Estimates, from a fitted model

For each compound: ML-estimated band gap energy [eV]; ML-estimated Debye temperature [K]; ML-estimated room-temperature thermal conductivity [W/(m K)]; ML-estimated melting temperature [kelvin]
Ba2AsSe4 1.75 173 0.77 1252
Fe$_{2}$ErCa$_{6}$N$_{7}$ 1.07 426 2.74 1677
Cs2Pr3Ag3S7 2.37 223 0.71 1358
Gd1.8Y0.2GeB2O8 6.08 532 3.31 1723
BaLi2HfSe4 2.55 196 1.27 1441
Ba$_{0.75}$Sr$_{0.25}$Y$_{2}$NiO$_{5}$ 2.37 398 2.58 2254
Yb0.7Lu0.3SmSe3 1.21 218 0.88 1722
C2Si3O3 5.08 785 40.7 1930
CrNbO3.68S0.32 1.91 550 2.19 1899
AgZrAsO5 (Pna21) 3.58 351 1.85 1435
WNb$_{2}$O$_{9}$ 3.10 387 2.61 1517
FeO$_{6}$Sb$_{2}$ 1.27 513 12.6 1586
Cu$_{3}$VS$_{3.2}$Se$_{0.8}$ 1.34 300 3.05 1318
ZnCdC4(SeS)4 2.52 179 1.36 637
Ca$_{0.04}$NbCu$_{0.96}$O$_{3}$ 1.90 346 1.80 1372
trigonal Ti$_{0.96}$V$_{0.04}$Se$_{2}$ (P$\bar{3}$m1) 0.07 227 3.31 1404
Mn$_{0.2}$Zn$_{0.8}$GeN$_{2}$ 2.83 539 12.7 1609
Cs$_{2}$WO$_{0.9}$Cl$_{5.1}$ 1.22 134 0.57 729
Zn$_{4}$LiP$_{3}$ 1.58 394 4.05 1361
BaHgSnS3.25O0.75 2.69 193 0.65 1158
Cs$_{3}$As$_{1.88}$Nd$_{0.12}$Cl$_{9}$ 3.10 154 0.426 816
AgKPS$_{3}$ 2.92 213 0.63 866
EuCd$_{1.8}$Mn$_{0.2}$As$_{2}$ 0.63 219 1.98 1302
Zn$_{0.075}$Cd$_{0.925}$Te 1.56 164 2.91 1277
CoYTe$_{3}$O$_{9}$ 3.13 310 1.40 1170
Ag$_{3}$Br$_{0.79}$I$_{0.21}$S 1.07 140 0.242 886
Mn$_{0.76}$Mg$_{0.24}$GeTe$_{2}$ 0.74 213 0.97 980
AsV$_{2}$O$_{6}$ 0.85 486 3.04 1342
GaAs$_{0.35}$Sb$_{0.65}$ 0.71 292 11.9 1074
Zn$_{2.91}$Mg$_{0.09}$As$_{2}$ 1.08 264 2.27 1266
MnNd$_{0.06}$O$_{3}$Y$_{0.94}$ 1.34 510 2.88 2097
Ti$_{3}$PrNa$_{11}$K$_{2}$F$_{28}$ 5.39 367 1.54 910